Machine-learning estimates, not calculations

tetragonal Ti3Ge(110)/X1-La2SiO5(100) junction / surrogate r2SCAN+rVV10 (remark: this method failed a lab check: work of separation) / ideal work of separation (W_sep): 1.62 J m⁻²
fcc Al(100)/hexagonal Nb2AlC(0001) junction / surrogate r2SCAN+rVV10 / ideal work of separation (W_sep): 4.28 J m⁻²
monoclinic Ni3Sn4(100)/D022 NbGa3(112) junction / surrogate r2SCAN+rVV10 / ideal work of separation (W_sep): 2.82 J m⁻²
hcp Os(10-11)/rhombohedral Al2O3(0001) junction / surrogate r2SCAN+rVV10 (remark: this method failed a lab check: work of separation) / ideal work of separation (W_sep): 1.58 J m⁻²
hexagonal Cr2AlC(0001)/monoclinic Te2O5(001) junction / surrogate r2SCAN+rVV10 (remark: this method failed a lab check: work of separation) / ideal work of separation (W_sep): 3.11 J m⁻²
Pnma Co2Si(001) on R-3c GaF3(10-14) / surrogate r2SCAN+rVV10 (remark: this method failed a lab check: work of separation) / ideal work of separation (W_sep): 1.1 J m⁻²
tetragonal CuAl2(110)/hexagonal Sr(0001) junction / surrogate r2SCAN+rVV10 / ideal work of separation (W_sep): 1.74 J m⁻²
α-Pt2Si(100)/hexagonal WC(10-10) junction / surrogate r2SCAN+rVV10 / ideal work of separation (W_sep): 3.46 J m⁻²
trigonal TiTe2(0001)/tetragonal NbAs(103) junction / surrogate r2SCAN+rVV10 / ideal work of separation (W_sep): 0.55 J m⁻²
tetragonal TiAl(101)/CsCl-type YbPd(111) junction / surrogate r2SCAN+rVV10 / ideal work of separation (W_sep): 3.14 J m⁻²
PuBr3-type DyCl3(010)/tetragonal SnO2(110) junction / surrogate r2SCAN+rVV10 / ideal work of separation (W_sep): 0.41 J m⁻²
fcc Ni(111)/hexagonal Pt2Ge(10-11) junction / surrogate r2SCAN+rVV10 / ideal work of separation (W_sep): 3.43 J m⁻²
cubic Ca(111)/L12 VRh3(111) junction / surrogate r2SCAN+rVV10 / ideal work of separation (W_sep): 2.7 J m⁻²
Fm-3m Cu(111) on Pm-3m RbCaF3(110) / surrogate r2SCAN+rVV10 (remark: this method failed a lab check: work of separation) / ideal work of separation (W_sep): 0.56 J m⁻²
L12 NbRh3(111)/trigonal La2O2Se(0001) junction / surrogate r2SCAN+rVV10 (remark: this method failed a lab check: work of separation) / ideal work of separation (W_sep): 1.68 J m⁻²
pyrite-type PdSb2(111)/hexagonal Re(10-10) junction / surrogate r2SCAN+rVV10 / ideal work of separation (W_sep): 2.96 J m⁻²
P63/mmc Zn(10-10) on I-42d AgInTe2(110) / surrogate r2SCAN+rVV10 (remark: this method failed a lab check: work of separation) / ideal work of separation (W_sep): 0.64 J m⁻²
fcc Au(110)/tetragonal BaTe3(101) junction / surrogate r2SCAN+rVV10 (remark: this method failed a lab check: work of separation) / ideal work of separation (W_sep): 1.21 J m⁻²
Ca(111) on MgF2(101) (rutile structure) / surrogate r2SCAN+rVV10 (remark: this method failed a lab check: a work of adhesion's change between two substrates) / separation work: 0.66 J m⁻²
La(001)/TiC(110) (rock salt type) / surrogate r2SCAN+rVV10 (remark: this method has passed no lab check, and failed one on pairs that react) / separation work: 3.29 J m⁻²
hcp Tl(0001)/orthorhombic Pd3S(001) junction / surrogate r2SCAN+rVV10 / ideal work of separation (W_sep): 2.12 J m⁻²
marcasite-type NiSb2(010)/chalcopyrite-type CuPN2(110) junction / surrogate r2SCAN+rVV10 (remark: this method failed a lab check: work of separation) / ideal work of separation (W_sep): 1.12 J m⁻²
trigonal PtSe2(0001)/B2 HoRh(100) junction / surrogate r2SCAN+rVV10 / ideal work of separation (W_sep): 2.44 J m⁻²
cubic PtAl(110)/hcp Os(10-11) junction / surrogate r2SCAN+rVV10 / ideal work of separation (W_sep): 4.22 J m⁻²